# Machine-learning estimates for known or invented materials (not first-principles results)

Calculations on MnRhSe2S2 in P21/m with ML-r2SCAN+rVV10 yield a formation energy of -0.60 eV atom⁻¹.
With ML-r2SCAN, we obtain for ScZr3C2ON in Pm a formation energy of -1.82 eV atom⁻¹.
With ML-r2SCAN, we obtain for Zr₉ZnMo₁₄N₂₉ in C2/m, no. 12 a formation energy of -1.02 eV atom⁻¹.
With ML-r2SCAN, we obtain for Ca2In2AsPd4 in I-4m2 a formation energy of -0.72 eV atom⁻¹.
Calculations on LuMoGe in P4/nmm, no. 129 with ML-r2SCAN yield a formation energy of -0.56 eV atom⁻¹.
Calculations on BaFe2Si4NiAs2O16 in C2/m with ML-r2SCAN+U yield a formation energy of -2.39 eV atom⁻¹.
Calculations on Sr₆RhNiAu in P-31c, no. 163 with ML-r2SCAN yield a formation energy of -0.23 eV atom⁻¹.
Calculations on ThRe₄Si₂ in Pnnm, no. 58 with ML-r2SCAN yield a formation energy of -0.51 eV atom⁻¹.
Calculations on As₁₂H₈B₂Cl₂ in C2/m, no. 12 with ML-r2SCAN+rVV10 yield a formation energy of -0.18 eV atom⁻¹.
With ML-r2SCAN+rVV10, we obtain for Ti₃Au₂RhAl₆ in C2/m, no. 12 a formation energy of -0.61 eV atom⁻¹.
With ML-r2SCAN+rVV10, we obtain for NaCdClF2 in P4mm a formation energy of -2.36 eV atom⁻¹.
Calculations on Gd(SO4)F in P21/c with ML-r2SCAN yield a formation energy of -2.72 eV atom⁻¹.